Formula & Space group & Case & Theory & Remark & Result \\
\hline
barium lanthanum aluminum nitride (BaLa2AlN) & Cm & - & ML-r2SCAN+rVV10 & - & plasma energy 1.5 eV \\
ordered Cd0.5Zn0.5Te (11-20) surface & R3m & from the bulk band edges & ML-hybrid DFT (HSE06) & - & VBM depth below vacuum 5.6 eV \\
amorphous silicon strontium tantalum oxynitride (Si0.54Sr0.29Ta0.17O1.49N0.203) & - & - & ML-DFT (r2SCAN) & a learned potential made the glass & formation energy -2.8 eV per atom \\
amorphous Hf0.91Ti0.05Al0.04Ox & - & - & ML-DFT (r2SCAN) & a learned potential made the glass & ε(0) 19 \\
melt-quenched amorphous Si0.63C0.06H0.31 (mass density 2.631 g cm⁻³) & - & - & ML-r2SCAN+rVV10 & a learned potential made the glass & formation energy 0.3 eV per atom \\
Mg3SrO4 & I4/mmm & - & ML-DFT (r2SCAN) & - & estimated band gap 3.4 eV \\
film of monoclinic Nb2O5 (100) on monoclinic TeO2 (100) & - & - & ML-r2SCAN+rVV10 with HSE06 band edges & - & band offset VBM(Nb2O5) − VBM(TeO2) -1.3 eV \\
amorphous silicon barium niobium oxynitride (Si0.68Ba0.2Nb0.12O1.399N0.307) & - & - & ML-r2SCAN+rVV10 & a learned potential made the glass & formation energy -2.7 eV per atom \\